Wherever a method is named below, the value is a machine-learned estimate of what it would give, not a calculation or measurement. Some random noise has been added.

This section concerns a substitutional Te atom at the junction of Hf (hcp) and Ge(001) (remark: an idealized interface), whose segregation energy (best interface site versus semiconductor bulk, negative values favour pile-up) in ML-r2SCAN is -2.1 eV.
The ML-HSE06 prediction for the defect-pair binding energy (all species neutral, positive for attraction) of vanadium at an interstitial site in the first coordination shell of a single Cl interstitial in Si (Fd-3m) is 0.11 eV.
What does ML-r2SCAN+rVV10 give for the work of separation (relaxed, with the impurity staying on whichever surface gives the lower energy) of the Ti(0001)/rutile-type ZnF2(100) interface with B impurities at 1.4e15 cm⁻² (remark: this method has passed no lab check, and failed one on pairs that react)? about 1.3 J/m2.
Going by ML-HSE06, the binding energy (cost of moving the two defects far apart, all species neutral) for an extra Pt atom between lattice sites paired with As substituting for O at nearest-neighbour distance in rutile SnO2 should be about 3.4 eV.
If ML-r2SCAN is used for interstitial Ni at the Si(111) face beneath a layer of YIn (remark: an idealized interface), the resulting energy of segregation (dopant at the optimal interface site minus dopant in the semiconductor) is -2.3 eV.
In ML-HSE06, the pair stabilization energy (energy saved by combining two neutral defects into a neutral complex) associated with a complex of an extra Hf atom between lattice sites and a substitutional Y atom at nearest-neighbour separation in germanium is 2.4 eV.
For the best-site segregation energy of a single Zn interstitial at the interface of Ni3Sn4 (relaxed from COD 2106093) on Ge(110) (remark: an idealized interface), ML-r2SCAN yields about -2.0 eV.
Next is a layer of Co(0001) on a substrate of B-type pentoxide-type Ta2O5(100) with Zr at an areal density of 10.0 nm^-2 sandwiched between them (remark: this method failed a lab check: a work of adhesion's change between two substrates), where ML-r2SCAN+rVV10 puts the interfacial work of separation at about 2.57 J/m².
The predicted pair binding energy (energy of the isolated neutral defects minus that of the neutral pair) for wurtzite AlN with one Si atom in place of a host N atom sitting right next to Pt at an interstitial site, using ML-HSE06, is 6.2 eV.
For a single N atom replacing O and substitutional Si on the O site in adjacent positions in the monoclinic HfO2 lattice, the neutral binding energy (referenced to the two isolated neutral defects, positive if pairing is favoured) expected from ML-HSE06 is about 1.0 eV.
When interstitial B next to an interstitial Mo atom in Si (Fd-3m) is treated with ML-HSE06, the pair stabilization energy (energy saved by combining two neutral defects into a neutral complex) is 1.36 eV.
For reference, the ML-HSE06 pair binding energy (neutral charge states, negative if unbound) for La2O3 (P-3m1) in which a vacancy on the La sublattice has captured the Mo interstitial is 6.74 eV.
As for substitutional B on the Si site in the interfacial region of LaIr5 (relaxed from COD 1523280)/Si(111) (remark: an idealized interface), the dopant segregation energy with ML-r2SCAN comes out at -0.65 eV.
For a pair of adjacent defects in monolayer WS2 comprising an extra Mn atom on the monolayer and Te substituting for S, ML-HSE06 gives the binding energy (cost of moving the two defects far apart, all species neutral) as 0.0 eV.
System: the nearest-neighbour pair of the O monovacancy and one Ag atom in place of a host Ge atom in rutile GeO2; functional: ML-HSE06; neutral-pair binding energy: 4.06 eV.
